Rough figures, taken from calculations and perturbed at random

Calculations on one As atom in place of a host Si atom and the H interstitial on neighbouring sites in SiGe, ordered as zinc blende (the real alloy is random) with approximate HSE06 (remark: As_Si–H_i can rearrange into a lower defect) yield a binding energy for E_F pinned at the valence band's top of -0.65 eV. With approximate HSE06, we obtain for substitutional calcium on the zirconium sublattice paired with chlorine replacing an oxygen atom in monoclinic ZrO2 a binding energy (positive if they attract) (Ca_Zr(-2) + Cl_O(+1) → Ca_Zr–Cl_O(-1)) of 1.14 eV. With approximate HSE06, we obtain for Si at an In site beside C in place of one P atom in zinc-blende InP (F-43m) a pair binding energy for a Fermi level at the conduction band's bottom of 0.37 eV. Calculations on S substituting for O as a nearest neighbour of a single Cu interstitial in α-quartz SiO2 (P3221) with approximate HSE06 yield a binding energy (positive if they attract) (S_O(0) + Cu_i(+1) → S_O–Cu_i(+1)) of 0.88 eV. With approximate HSE06, we obtain for the O interstitial adjacent to an extra O atom between lattice sites in monoclinic HfO2 a reaction energy gain for O_i(0) + O_i(+1) → O_i–O_i(+1) of 0.73 eV. With approximate HSE06, we obtain for substitutional Sr on the Hf site adjacent to a single Al atom replacing Zr in HfZrO4 (Pc) (an ordered alloy) (remark: the host may rearrange around Al_Zr–Sr_Hf(-1)) a pair binding energy (Al_Zr(-1) + Sr_Hf(0) → Al_Zr–Sr_Hf(-1)) of 1.24 eV. With approximate HSE06, we obtain for a complex of C in place of one O atom and Fe in place of one Ga atom in β-Ga2O3 an energy lowering upon pairing, C_O(+3) + Fe_Ga(0) → C_O–Fe_Ga(+3) of 0.88 eV. With approximate HSE06, we obtain for Ti on Si's site next to interstitial N in 4H-SiC (remark: Ti_Si–N_i can rearrange into a lower defect; N_i can rearrange into a lower defect) a binding energy in the neutral charge state of 0.71 eV. With approximate HSE06, we obtain for an empty Zn lattice site and In at a site normally held by Zn side by side in wurtzite ZnO a pair binding energy for a Fermi level at mid-gap of 0.82 eV. Calculations on the F_O-Ti_Al pair in corundum (Al2O3) with approximate HSE06 yield a reaction energy gain for F_O(+1) + Ti_Al(+1) → F_O–Ti_Al(+2) of -0.52 eV. Calculations on the Ca_Ga-Mn_Ga complex in wurtzite GaN with approximate HSE06 yield a binding energy for Ca_Ga(-1) + Mn_Ga(-1) → Ca_Ga–Mn_Ga(-2) of -0.23 eV. Calculations on the 1NN complex of a vacancy on the S sublattice with one H atom in an interstitial position in bulk 2H-MoS2 with approximate HSE06 yield a defect-pair binding energy for v_S(-1) + H_i(+1) → v_S–H_i(0) of 2.07 eV. With approximate HSE06, we obtain for a nearest-neighbor pair of nitrogen at an oxygen site and substitutional fluorine on the oxygen sublattice in bixbyite In2O3 (Ia-3) a binding energy (attraction positive) for F_O(+1) + N_O(-1) → F_O–N_O(0) of 0.33 eV. With approximate HSE06, we obtain for a vacant O site beside an O vacancy in tetragonal SrTiO3 (I4/mcm) (remark: sensitive to the host's soft mode; the perfect host can distort, which the reference lacks; v_O–v_O(+4) may not be converged) a pair binding energy for a Fermi level at the host's own trapped hole's level of -0.26 eV. With approximate HSE06, we obtain for Ga occupying one Si site directly beside a single Mn interstitial in diamond cubic Si a binding energy (Fermi level at the conduction band's bottom) of 0.15 eV. With approximate HSE06, we obtain for Al substituting for Zn in the first coordination shell of the H interstitial in zinc-blende ZnS a binding energy (positive if they attract) (between neutral defects) of 3.04 eV. Calculations on Al on the Mg site next to N at an O site in rock-salt MgO with approximate HSE06 yield a binding energy (positive if they attract) (between neutral defects) of 4.65 eV. With approximate HSE06, we obtain for the Hf_In-Zn_Ga pair in crystalline InGaZnO4, with Ga and Zn ordered in rows a binding energy of the neutral pair of 3.04 eV. With approximate HSE06, we obtain for substitutional C on the N sublattice next to Mg on the Al site in wurtzite AlN a binding energy associated with C_N(0) + Mg_Al(-1) → C_N–Mg_Al(-1) of 0.01 eV. Calculations on the 1NN complex of the V_Si defect with the N monovacancy in β-Si3N4 with approximate HSE06 (remark: v_Si can rearrange into a lower defect) yield a reaction energy gain for v_N(+1) + v_Si(-1) → v_N–v_Si(0) of 3.76 eV. With approximate HSE06, we obtain for the V_O-V_O complex in bixbyite Y2O3 a fixed-charge binding energy (q = +2) of -0.26 eV. Calculations on the C_N-C_N complex in cubic BN with approximate HSE06 yield a charge-conserving binding energy for C_N(-1) + C_N(-1) → C_N–C_N(-2) of -0.93 eV. With approximate HSE06, we obtain for a vacancy on the Be sublattice and the Be monovacancy on neighbouring sites in wurtzite BeO (P63mc) (remark: v_Be–v_Be(-3) may not be converged; v_Be–v_Be can rearrange into a lower defect) a binding energy (positive if they attract) (v_Be(-2) + v_Be(-1) → v_Be–v_Be(-3)) of -0.27 eV. With approximate HSE06, we obtain for B on Si's site next to C on N's site in Si2N2O (Cmc21) (remark: B_Si–C_N can rearrange into a lower defect) a binding energy with the Fermi level at mid-gap of -0.07 eV.